Ba2GaTaO6 (space group P-3m1) by ML-HSEsol => high-frequency dielectric constant 4.12
SiO2/HfO2 (amorphous, oxide dipole layer with La/Zr = 50/50, La + Zr dose: 10.9×10¹⁴ atoms/cm²) by ML-DFT-r2SCAN (remark: a learned potential made the glass; this method failed a lab check; the HfO2 is largely crystalline) => shift in threshold voltage -0.400 V
WN2 (space group Fd-3m), O_N by ML-DD-RSH-CAM (remark: further charges may be stable) => (+/0) thermodynamic transition level above the valence band edge 1.82 eV
Zr5Ir2Bi2 (space group Cmce) by ML-DFT-r2SCAN => intraband plasma frequency 2.09 eV
(100)-oriented Rh6PdPt surface (space group C2/m) by ML-DFT-r2SCAN => work function φ 4.97 eV
(011)-oriented LuGaO surface (space group Pc) by ML-RPBE => carbon adsorption energy calculated with the RPBE functional 3.31 eV
Sr2Rh5B4 (space group Fmmm), B and Rh on each other's sites, charge: 0 by ML-DFT-r2SCAN => close anti-site pair energy 2.58 eV
InSiS (space group R3m), at 300 K by ML-DFT-r2SCAN => lattice thermal conductivity κ_pure of isotopically pure material 19.8 W/m-K
Y2Hf3Ga12Ag4Te12 (space group I4_1/amd) by ML-r²SCAN+rVV10 => intraband plasma frequency 2.02 eV
Cs2KLuH6 (space group Pmmn) by ML-DFT-r2SCAN (remark: without LO-TO splitting) => top zone-centre optical mode 1376 cm^-1
KLi2Pu2PdCl12 (space group P4/m) by ML-r²SCAN+rVV10 => enthalpy of formation -1.98 eV/atom
RbK3Li12Si4O16 (space group I4/m) by ML-DFT-r2SCAN => m_e* 0.56 m0